Surrogate-model predictions

Crystal  Functional  Work of separation [J/m²]
LuMg(110) (Pm-3m) on Cu$_6$Sn$_5$(001) (C2/c)  estimated r2SCAN+rVV10  2.62
HoTe(100) (Fm-3m) on FePt(001) (P4/mmm)  estimated r2SCAN+rVV10  2.46